formula	symmetry	theory	result
Ni2Mg3Th3	Immm	ML-r²SCAN	resistivity times mean free path along best axis 14.6 ×10⁻¹⁶ Ω m²
BaGaScF	P4/nmm	ML-r2SCAN+rVV10	resistivity times mean free path along best axis 21.5 ×10⁻¹⁶ Ω m²
Ba4NiSn8	Pmm2	ML-r²SCAN	interband ε2 (3 eV) 10.4
Ca2Mn2Zn3Pd5	Pca2_1	ML-r²SCAN	rms Fermi velocity 4.48 ×10⁵ m/s